SrAg2GeSeS3 (C2/m) / ML-r2SCAN+rVV10 / estimated least direct gap slope with log volume: 1.48 eV
Cl2 Cs12 H14 I4 N2 Sr1 (P2_1/c, No. 14) / ML-r2SCAN+rVV10 / estimated least direct gap slope with log volume: -1.69 eV